Estimates, from a fitted model

Table. ML-estimated elastic constant C44 [GPa].
hexagonal indium(III) chloride [P6$_3$/m, hexagonal] = 6.3
Ag$_{0.6}$Cd$_{0.4}$ = 35.8
Bi$_4$CsBrO$_9$ = 20.7
Mo$_3$Sb$_{5.76}$Te$_{1.24}$ = 72
CoSi$_3$Ag$_2$O$_8$ = 31.4
Cr$_{0.75}$Re$_{0.25}$ = 119
Y2In3N5 = 62
Li2Co2NiO5 = 63
tetragonal VYbS$_4$ [I4$_1$/amd, tetragonal] = 22.1
Nb$_{0.09}$Mo$_{0.91}$ = 104
Fe$_2$Li$_3$ = 23.3
Fe$_{0.94}$Ga$_{0.06}$ = 110
Ge$_{0.016}$Al$_{0.784}$Co$_{6.32}$W$_{0.88}$ = 158
AlW2Cl15 = 6.0
Co$_2$O = 45.1
CuLa = 17.0
Pt$_2$Ni = 110
Ga$_2$Lu$_3$Tb$_3$Si = 47.6
Ti$_3$Sb$_{2.33}$Te$_{4.67}$ = 40.0
Cd$_{0.85}$Hg$_{0.15}$Se = 14.4
Ca$_{0.14}$Te$_{0.86}$ = 8.0
trigonal SeCl$_6$ [P$\bar{3}$m1, trigonal] = 4.69
cubic Al$_{0.84}$Pt$_{3.16}$ [Pm$\bar{3}$m, cubic] = 106
N$_{0.9}$P$_{0.1}$ = 3.55
Sr$_3$CsF$_7$ = 20.6
CsO3 = 4.01
Ir0.85Rh0.15 [Fm-3m] = 241
NaPr0.94La0.06O2 = 42.8
Cd$_{0.91}$Mg$_{0.09}$O = 42.8
RbLiCl2 = 7.4
potassium hexabromopalladate(IV) = 8.9
CuCaH$_4$ = 26.3